Estimated by a model fitted to DFT

{"formula": "MgNb₂O₆ (100)/SrCO₃ (001)", "xc": "ML-predicted r2SCAN+rVV10", "work of separation [J m-2]": 1.79}
{"formula": "TbHg (100)/LuMg (100)", "xc": "ML-predicted r2SCAN+rVV10", "work of separation [J m-2]": 2.84}
{"formula": "PdAs₂ (100)/NbO (100)", "xc": "ML-predicted r2SCAN+rVV10", "work of separation [J m-2]": 3.12}
{"formula": "I4/mmm VNi3(001) on Cmcm FeAl6(111)", "xc": "ML-predicted r2SCAN+rVV10", "work of separation [J m-2]": 4.35}